formula  space group  case  theory  remark  result
monoclinic yttrium nickel oxide Y$_{2}$Ni$_{2}$O$_{5}$ (001) surface  C2/c  -  ML-r2SCAN  -  surface formation energy 1.3 J/m2
orthorhombic Li$_{8}$Ag$_{8}$SeS$_{7}$  Cmcm  -  ML-r2SCAN and r2SCAN+rVV10  -  total (electronic + ionic) dielectric constant 11
monoclinic MgGeSi (13$\bar{1}$) surface  C2/c  -  ML-r2SCAN  -  workfunction 4.2 eV
triclinic cesium rubidium potassium fluoride CsRb$_{2}$K$_{3}$F$_{6}$  P1  point defect $\mathrm{F_{i}}$, at the chemical potential limit most favorable to the defect  ML-r2SCAN with HSE06 band edges  further charges may be stable  defect formation energy E^f for a mid-gap Fermi level -0.7 eV
Ba3RaCe4Cl20  I-42d  -  ML-r2SCAN+U  -  bulk modulus 33 GPa
monoclinic Ta$_{2}$O$_{2}$(C$_{4}$O$_{4}$)  C2/m  -  ML-HSE06  -  high-frequency dielectric constant 4.3
SrF$_{2}$(111)/MgSiN$_{2}$(010)  -  -  ML-r2SCAN+rVV10  this method failed a lab check  W$_{sep}$ 1.1 J/m2
TiW(100) [bcc (100)]/ZnAl$_{2}$Se$_{4}$(100)  -  -  ML-r2SCAN+rVV10  this method failed a lab check  W$_{sep}$ 2.0 J/m2